README: all listed values are machine-learned estimates of what the stated method would give and should not be cited as calculations or measurements. Some random noise has been added.

Note on LaScO3(001) coated with Mo(110), with 8.6e14 atoms/cm² of N at the boundary (remark: this method failed a lab check: a work of adhesion's change between two substrates): separation energy per unit area (after relaxation, impurity kept on the side that minimizes the energy) with surrogate r²SCAN+rVV10 is 1.67 J/m².
At the surrogate r²SCAN+rVV10 level, the work of adhesion (energy per area to part the interface into relaxed surfaces, leaving the impurity where the energy is lower) for TiAl(101) deposited over 1.3e15 atoms/cm² of Mg on IrO2(100) (remark: this method has passed no lab check, and failed one on pairs that react) is about 3.0 J/m².
At the surrogate r²SCAN level, the relaxed adhesion energy (work per area to split the interface, minimized over which surface keeps the impurity) for an overlayer of Pt(111) on tetragonal zirconia-type HfO2(101) with H at 11.1 atoms per nm² at the buried interface (remark: not checked against measurements) is about 0.04 J/m².
Method: surrogate r²SCAN; property: relaxed work of separation (cost per unit area of detaching the film, with the impurity on the more favourable face); structure: In(101) bonded to NbB(010) with 2.6 O atoms per square nanometre in between (remark: not checked against measurements); value: 2.26 J/m².
Q: What is the surrogate r²SCAN+rVV10 work of adhesion (energy per area to part the interface into relaxed surfaces, leaving the impurity where the energy is lower) for Au(111)/SrF2(111) with an amount of B equivalent to 1/4 ML between film and substrate (remark: this method failed a lab check: a work of adhesion's change between two substrates)? A: about 0.66 J/m².
Entry for an interface holding a sheet density of 4.9e14 N atoms per cm² between Pd(111) and MoC(10-10) (remark: not checked against measurements): surrogate r²SCAN work of separation after relaxation = about 2.4 J/m².
The predicted work of separation for the Rh(111)-on-PtSi(011) interface carrying 13.5 atoms/nm² of S (remark: this method has passed no lab check, and failed one on pairs that react), using surrogate r²SCAN+rVV10, is 1.2 J/m².
When Ir(111) in contact with KCl(001) across an interface containing 11.3 atoms of Cl per square nanometre (remark: not checked against measurements) is treated with surrogate r²SCAN, the relaxed work of separation is about 0.2 J/m².
In this work, the interfacial work of separation for Pb(111) deposited over 8.0 B atoms per square nanometre on Nb-terminated NbB2(0001) (remark: this method has passed no lab check, and failed one on pairs that react) at the surrogate r²SCAN+rVV10 level is 1.96 J/m².
For Ag(111) on IrO2(100) with 4.2e14 B atoms per square centimetre between them (remark: not checked against measurements), surrogate r²SCAN gives the relaxed interfacial work of separation as 0.1 J/m².
[surrogate r²SCAN+rVV10] The work of separation after relaxation for Re(0001) bonded to MoC(10-10) with Cl at an areal density of 7.3 nm^-2 in between (remark: this method has passed no lab check, and failed one on pairs that react) is 0.4 J/m².
With the surrogate r²SCAN+rVV10 functional, the relaxed separation energy per unit area for W(110) in contact with Si-terminated CoSi(111) across an interface containing 5.0 atoms of O per square nanometre (remark: this method has passed no lab check, and failed one on pairs that react) works out to 2.8 J/m².
The surrogate r²SCAN interfacial work of separation (both surfaces relaxed, impurity retained by the one that binds it more strongly) for Mo(110) on NbB(111) with 1.1e15 atoms/cm² of Si between them (remark: not checked against measurements) is 3.5 J/m².
The value we adopt for the surrogate r²SCAN+rVV10 relaxed adhesion energy (work per area to split the interface, minimized over which surface keeps the impurity) of the interface between Mo(110) and Sc2O3(110) containing C impurities at 4.4e14 cm⁻² (remark: this method failed a lab check: a work of adhesion's change between two substrates) is about 1.5 J/m².
With exchange and correlation described by surrogate r²SCAN, the interfacial work of separation (both surfaces relaxed, impurity retained by the one that binds it more strongly) for the Mo(110)-on-Mo2C(101) interface carrying a sheet density of 9.4e14 N atoms per cm² (remark: not checked against measurements) is about 2.99 J/m².
